Machine-learning estimates, not calculations

## diamond cubic Si (Fd-3m, no. 227), H-Fe pair (H_i–Fe_i)
estimated HSE06 results
remark: shallow levels aren't counted
transition level above valence band (+1/0): 0.05 eV

## 4H-SiC, Mg-B pair (Mg_Si–B_C)
estimated HSE06 results
remark: shallow levels aren't counted
transition level above valence band (+2/+1): 0.11 eV

## baddeleyite-type HfO2, Fe-S pair (Fe_i–S_O)
ML-HSE06 results
remark: shallow levels aren't counted
transition level above valence band (+4/+3): 1.41 eV

## zincblende GaP, Cr-Ti pair (Cr_i–Ti_Ga)
ML-estimated HSE06 results
remark: shallow levels aren't counted
transition level above valence band (+2/+1): 0.33 eV

## alpha-GaN, Li-W pair (Li_i–W_Ga)
ML-HSE06 results
remark: shallow levels aren't counted
transition level above valence band (+1/0): 2.96 eV

## monoclinic ZrO2 (P21/c, no. 14), Cl-In pair (Cl_i–In_Zr)
ML-estimated HSE06 results
remark: shallow levels aren't counted
transition level above valence band (+2/+1): 0.6 eV

## alpha-quartz SiO2 (P3221), interstitial C next to interstitial Li
ML-estimated HSE06 results
remark: shallow levels aren't counted
transition level above valence band (+3/+2): 1.07 eV

## sapphire (Al2O3), Ni-Hf pair (Ni_i–Hf_Al)
estimated HSE06 results
remark: shallow levels aren't counted
transition level above valence band (0/-1): 7.02 eV

## InGaZnO4 (P2/m, no. 10), La-Be pair (La_Ga–Be_Zn), modeled as an ordered alloy
ML-HSE06 results
remark: shallow levels aren't counted
transition level above valence band (+2/+1): 0.15 eV

## rutile SnO2 (P42/mnm, no. 136), Ni-Cu pair (Ni_i–Cu_Sn)
ML-estimated HSE06 results
remark: shallow levels aren't counted
transition level above valence band (+1/0): 1.22 eV

## bixbyite Sc2O3, Zr-W pair (Zr_Sc–W_Sc)
ML-HSE06 results
remark: shallow levels aren't counted
transition level above valence band (-2/-3): 5.66 eV

## beta-Ga2O3 (C2/m, no. 12), P-Mo pair (P_Ga–Mo_Ga)
ML-predicted HSE06 results
remark: shallow levels aren't counted
transition level above valence band (+3/+2): 2.49 eV

## cubic BN, O-As pair (O_i–As_B)
ML-HSE06 results
remark: shallow levels aren't counted
transition level above valence band (0/-1): 4.99 eV

## 2H-WS2 (P63/mmc, no. 194), Zn-C pair (Zn_W–C_S)
ML-HSE06 results
remark: shallow levels aren't counted
transition level above valence band (-2/-3): 1.38 eV

## diamond-cubic Ge (Fd-3m), In on Ge's site next to Zn on Ge's site
surrogate HSE06 results
remark: shallow levels aren't counted
transition level above valence band (-1/-2): 0.33 eV

## wurtzite ZnO (P63mc, no. 186), Te-O pair (Te_O–O_Zn)
surrogate HSE06 results
remark: shallow levels aren't counted
transition level above valence band (0/-1): 2.19 eV

## wurtzite BeO (P63mc, no. 186), H-La pair (H_i–La_Be)
ML-estimated HSE06 results
remark: shallow levels aren't counted
transition level above valence band (+2/0): 4.6 eV

## rhombohedral LaAlO3, Mg-Be pair (Mg_Al–Be_Al)
estimated HSE06 results
remark: shallow levels aren't counted
transition level above valence band (+2/+1): 0.16 eV

## MgO (Fm-3m), Sb on Mg's site next to Ti on Mg's site
ML-estimated HSE06 results
remark: shallow levels aren't counted
transition level above valence band (+4/+3): 2.23 eV